Ti2Ni2Si3 (space group Cmcm, orthorhombic) by ML-r2SCAN meta-GGA → stiffness matrix element C11 282 GPa
Co2Te2SeS (space group Pmn21, orthorhombic) by ML-r2SCAN meta-GGA → stiffness matrix element C11 141 GPa
Y4PTe2Se (space group P2/m, monoclinic) by ML-r2SCAN+rVV10 → stiffness matrix element C11 135 GPa
ZrMn2B4 (space group P321, trigonal) by ML-r2SCAN meta-GGA → stiffness matrix element C11 466 GPa